Machine-learning estimates for known or invented materials (not simulated directly)

We ran an ML model of a dielectric-dependent hybrid+SOC on the LaScO₃–Ba₀.₅Sr₀.₅Sn₀.₇₅Ge₀.₂₅O₃ heterointerface grown on GdScO₃(001) (remark: this method failed a lab check) and found that its CBO (second layer relative to the first layer) is -3.36 eV.
We ran ML-r2SCAN+rVV10, without spin-orbit coupling, over all directions on Pb₁₇ZrTi₆O₃₆ (Cm) and found that its electron effective mass is 1.33 m_0.
We ran ML-DFT-r2SCAN on AlSi₃(001) (Pmma) and found that its work function is 4.53 eV.
When Sc₅Pb₃ deposited on ZnO(0001) is calculated with ML-r2SCAN with HSE06 band edges (remark: this method failed a lab check), the Schottky barrier Φ_n is -0.59 eV.
We ran ML-DFT-r2SCAN on NiAl deposited on BAs(110) and found that its energy per unit interface area is 1.66 J/m2.
We ran ML-DFT-r2SCAN on LaS on diamond(111) and found that its energy per unit interface area is 3.59 J/m2.
When Ni solute in Mo at 600 K is calculated with ML-DFT-r2SCAN, the ΔG_seg (bulk → GB) is -1.22 eV.
We ran ML-r2SCAN+rVV10 with HSE06 band edges on rhombohedral Sb₂Te₂Se(0001) with a hexagonal MoTe₂(0001) overlayer, fit 2 and found that its VBO (film relative to the substrate) is -0.37 eV.
We ran ML-r2SCAN+rVV10 on the Mg(101̄0)/monolayer SnS₂ contact and found that its unrelaxed separation energy per unit area is 7.20 J/m2.
When tetragonal NbPd₃(001) on a pyrite-type PtAs₂(110) substrate is calculated with ML-r2SCAN+rVV10 with HSE06 band edges (remark: this method failed a lab check), the Schottky barrier Φ_n is 0.29 eV.
When Li replacing Zn in Zn₃MnTe₄ (I4̄2m) is calculated with ML-r2SCAN+rVV10 with HSE06 band edges (remark: further charges may be stable), the (0/−) defect level above the top of the valence band is 0.09 eV.
When monolayer InSe on Cu(100) is calculated with ML-r2SCAN+rVV10, the unrelaxed separation energy per unit area is 0.85 J/m2.
We ran ML-DFT-r2SCAN on a-ZrO₂ with a crystalline Zr₃FeN₄ overlayer, with 4.5 interfacial O atoms per nm² (remark: a learned potential made the glass; this method failed a lab check) and found that its effective work function is 4.18 eV.
When Cd₃IrO₆ (Ia3̄) is calculated with ML-DFT-r2SCAN, the ΔE_f is -1.03 eV/atom.
When amorphous SiO₂-La₂O₃-Y₂O₃-Al₂O₃ (molar ratio 59.2:23.2:11.3:6.3) is calculated with an ML model of a learned potential, the dens. is 4.35 g/cm³.
When HfTeSe(001) (P2₁/m) is calculated with ML-r2SCAN+D4, the specific surface energy is 0.12 J/m2.